Machine-learning estimates, not calculations

## 4H-SiC, B_C substitution next to interstitial F
estimated HSE06 results
binding energy for B_C(+1) + F_i(+1) → B_C–F_i(+2): 2.4 eV

## wurtzite ZnO, nearest-neighbour pair of the O_Zn substitutional defect and a single Cl atom replacing O
estimated HSE06 results
Fermi-level-dependent binding energy at the valence band's top: -0.13 eV